Compound, Space group, Case, Theory, Surface energy [J/m²]
Al1 Mn2 Ni4 Sn1(100) surface, P4/mmm, -, ML-r2SCAN, 1.73
Co6 Si1 V1(102) surface, P4/mmm, -, ML-r2SCAN, 2.52
Ag1 Os1 Sc2(110) surface, Fm3̄m, -, ML-PBEsol, 1.60
Al4 Hf12 N1 Sn3(101̄7) surface, R3̄m, -, ML-r2SCAN, 1.81
Fe3 Ir2(0001) surface, R3̄m, -, ML-r2SCAN, 2.18
Cd2 H2 S3 Se2 Th2(112̄0) surface, R3̄m, -, ML-r2SCAN+rVV10, 0.82
Sb1 Ti3(120) surface, P4₂/n, -, ML-r2SCAN, 1.52
Te3 Th1(210) surface, Pm3̄n, -, ML-r2SCAN, 0.26
Cu2 Ti3 Zn1(113) surface, P4/mmm, -, ML-PBEsol, 2.11
In9 Pt2 Rh4(022̄1) surface, P3̄m1, -, ML-r2SCAN, 1.05
Ca1 Pr2(112̄2) surface, P6₃/mmc, -, ML-r2SCAN, 0.72
TeNi2Pt2, P4/m, (111) surface, ML-r2SCAN, 0.89